copper aluminum disulfide (110) on barium fluoride (111), coincidence cell 2 was studied in ML-r2SCAN+rVV10 with HSE06 band edges, where its valence-band offset (CuAlS$_{2}$ minus BaF$_{2}$) equals 4.55 eV.
Within ML-r2SCAN+rVV10 with HSE06 band edges, KDyS$_{2}$(10$\bar{1}$1) on calcium pyrovanadate (100) (remark: 4f levels left out) is found to have a valence-band offset (KDyS$_{2}$ minus Ca$_{2}$V$_{2}$O$_{7}$) of 2.61 eV.
Within ML-r2SCAN+rVV10 with HSE06 band edges, I4/mmm Ba2SnO4(001) on Pa-3 RuTe2(100) is found to have a valence-band offset (Ba$_{2}$SnO$_{4}$ minus RuTe$_{2}$) of -0.13 eV.
Within ML-r2SCAN+rVV10 with HSE06 band edges, hafnium diselenide (0001) on MgTe$_{2}$O$_{5}$(010) is found to have a valence-band offset (HfSe$_{2}$ minus MgTe$_{2}$O$_{5}$) of 0.33 eV.